# Values estimated by a neural network for known or invented materials

Formula & Theory & Remark & Electron barrier [eV] \\
\hline
monolayer PtS2 on CuZn(110) & ML-r2SCAN+rVV10 with HSE06 band edges & this method failed a lab check & 1.0 \\
ML WSi₂N₄ contacted by tantalum nitride (100) & ML-r2SCAN+rVV10 with HSE06 band edges & this method failed a lab check & 0.1 \\
ML indium monoselenide contacted by ruthenium dioxide (110) & ML-r2SCAN+rVV10 with HSE06 band edges & this method failed a lab check & 1.1 \\
ML phosphorene contacted by Td-MoTe₂ & ML-r2SCAN+rVV10 with HSE06 band edges & this method failed a lab check & 0.9 \\
ML bismuth selenide contacted by cobalt disilicide (110) & ML-r2SCAN+rVV10 with HSE06 band edges & this method failed a lab check & -0.6 \\
monolayer PdS2 on Zn(10-10) & ML-r2SCAN+rVV10 with HSE06 band edges & this method failed a lab check & 0.5 \\
ML bismuth selenide contacted by iridium oxide (110) & ML-r2SCAN+rVV10 with HSE06 band edges & this method failed a lab check & -0.2 \\
ML indium monoselenide contacted by iridium ditelluride & ML-r2SCAN+rVV10 with HSE06 band edges & this method failed a lab check & 0.8 \\
ML h-BN contacted by rhodium ditelluride & ML-r2SCAN+rVV10 with HSE06 band edges & this method failed a lab check & 3.8 \\
ML bismuth oxychloride contacted by niobium disulfide & ML-r2SCAN+rVV10 with HSE06 band edges & this method failed a lab check & 1.6 \\
ML indium monoselenide contacted by titanium (11-20) & ML-r2SCAN+rVV10 with HSE06 band edges & this method failed a lab check & 1.0 \\
ML indium monoselenide contacted by molybdenum (110) & ML-r2SCAN+rVV10 with HSE06 band edges & this method failed a lab check & 1.0 \\
ML platinum disulfide contacted by gold (111) & ML-r2SCAN+rVV10 with HSE06 band edges & this method failed a lab check & 0.9 \\
ML zirconium nitride chloride contacted by bismuth (01-12) & ML-r2SCAN+rVV10 with HSE06 band edges & this method failed a lab check & 0.2 \\
ML tin monoxide contacted by tantalum nitride (110) & ML-r2SCAN+rVV10 with HSE06 band edges & this method failed a lab check & 1.8 \\
ML phosphorene contacted by zinc (10-10) & ML-r2SCAN+rVV10 with HSE06 band edges & this method failed a lab check & 0.4 \\